{"formula": "Mg2SnSe4", "sg": "I-4, No. 82", "xc": "ML-r2SCAN+rVV10", "remark": "without LO-TO splitting", "highest zone-center phonon [cm⁻¹]": 295}
{"formula": "amorphous In0.7Ga0.3O1.5 on InAlAs2", "xc": "ML-r2SCAN with hybrid band edges", "remark": "a learned potential made the glass; this method failed a lab check", "electron barrier [eV]": -1.2}
{"formula": "BaLa4Rh5", "sg": "P4/mmm, No. 123", "xc": "ML-r2SCAN", "bulk modulus [GPa]": 76}
{"formula": "Gd6Zr15Ir3O52", "sg": "P4mm", "xc": "ML-r2SCAN", "formation energy [eV per atom]": -3.0}